compound	symmetry	method	remark	result
interface of BiGaO3 with BaZrO3 grown on K0.5Ag0.5TaO3(001)	-	an ML model of a dielectric-dependent hybrid+SOC	this method failed a lab check	electron barrier from the first layer into the second 1.0 eV
HfN	Fm-3m	ML-DFT (PBEsol)	-	phonon-limited resistivity at 300 K 11 μΩ cm
CsLi2Gd2AlSi2O8F4	Ibca	ML-HSE06 hybrid DFT	-	predicted band gap 6.5 eV
WNiPt	Fddd	ML-r2SCAN meta-GGA	-	shear modulus 118 GPa